Estimates for ideal, clean interfaces

cubic Au(110) covered by cubic VRh3(100) / ML-predicted r2SCAN+rVV10 / work of separation 3.6 J/m²
monoclinic Ta2Te3(20-1) covered by cubic TbZn(110) / ML-predicted r2SCAN+rVV10 / work of separation 1.4 J/m²